Surrogate-model predictions

zircon-type ZrSiO4, complex of the Sc_Zr substitutional defect and one H atom in an interstitial position at nearest-neighbour separation
functional: ML-HSE06
remark: shallow levels aren't counted
+1/0 charge-state transition energy above the VBM: 0.14 eV

wurtzite BeO (P63mc), single P atom replacing Be in the first coordination shell of Na occupying one Be site
functional: surrogate HSE06
remark: shallow levels aren't counted
ε(-2/-4) above the valence band maximum: 8.85 eV

bixbyite In2O3 (Ia-3), Ta_In-V_In complex
functional: ML-predicted HSE06
remark: shallow levels aren't counted
ε(+2/-1) − E_V: 1.45 eV

cubic diamond (C), complex of Cl at an interstitial site and a substitutional vanadium dopant
functional: ML-predicted HSE06
remark: shallow levels aren't counted
(+/2+) defect level above the top of the valence band: 0.98 eV